Machine-learning estimates, not calculations

film of NaH(100) [Fm-3m] on Cu2ZnGeTe4(001) [I-4] / ML-r²SCAN+rVV10 / ideal work of separation 0.65 J/m2
Nb(110) coating on Ni2Si(101) / ML-r²SCAN+rVV10 (remark: this method has passed no lab check, and failed one on pairs that react) / ideal work of separation 4.43 J/m2
film of Si3N4(10-10) [P63/m] on Bi2Se3O10(110) [C2/c] / ML-r²SCAN+rVV10 / ideal work of separation 1.18 J/m2
film of Ni3P(100) [I-4] on MnGa(001) [P4/mmm] / ML-r²SCAN+rVV10 / ideal work of separation 3.83 J/m2
film of Sc5Si3(10-10) [P63/mcm] on Ta2C(01-11) [P-3m1] / ML-r²SCAN+rVV10 / ideal work of separation 3.14 J/m2
Pm-3m YMg(110) on I4/m Nb5Se4(110) / ML-r²SCAN+rVV10 / ideal work of separation 1.81 J/m2
film of ScPt(110) [Pm-3m] on Ni(111) [Fm-3m] / ML-r²SCAN+rVV10 / ideal work of separation 3.63 J/m2
P4/mmm CuAu(001) on P42/mnm CoGa3(001) / ML-r²SCAN+rVV10 / ideal work of separation 3.21 J/m2
Cu(001) on TaN-ended TaN(11−21) (ε-TaN structure) / ML-r²SCAN+rVV10 (remark: this method has passed no lab check, and failed one on pairs that react) / ideal work of separation 2.65 J/m2
R-3m PtCoO2(0001) on F-43m InP(111)A / ML-r²SCAN+rVV10 (remark: this method failed a lab check: work of separation) / ideal work of separation 3.63 J/m2
film of Nb3B4(001) [Immm] on GaO2H(100) [Pnma] / ML-r²SCAN+rVV10 (remark: this method failed a lab check: work of separation) / ideal work of separation 1.95 J/m2
film of Ba3SnO(110) [Pm-3m] on Ti2InN(0001) [P63/mmc] / ML-r²SCAN+rVV10 / ideal work of separation 1.13 J/m2